Formula; Space group; System; Theory; Remark; Result
amorphous Co77Ba23; -; -; ML-r2SCAN meta-GGA; a learned potential made the glass; energy of formation 0.11 eV/atom
amorphous Al64La25Si6Ta5 oxide; -; -; an ML model of a learned potential; -; mass density (ρ) 4.27 g/cm³
Mn2HgGeS4; I-42m; -; ML-r2SCAN meta-GGA; -; static k value 14.1
β-Al1.25In0.5Ga0.25O3–β-Sc2O3 heterointerface grown on β-Al0.5Ga1.5O3(010); -; -; an ML model of a dielectric-dependent hybrid + spin-orbit coupling; this method failed a lab check; valence band offset E_v(β-Al1.25In0.5Ga0.25O3) − E_v(β-Sc2O3) -0.24 eV
Li2Si3As2S5; P1; -; ML-r2SCAN meta-GGA; -; m_h 1.26 m₀
NbWSi4; P4/mmm; -; ML-r2SCAN meta-GGA; -; plasma energy 3.55 eV
SrSc2Ge3O10; P21/m; at 300 K; ML-r2SCAN meta-GGA; -; κ_lat without phonon-isotope scattering 4.0 W m⁻¹ K⁻¹
Sn2Si15; P2221; Mn on Si's site; ML-HSE06 hybrid DFT; further charges may be stable; (0/−1) acceptor level above the valence band 0.52 eV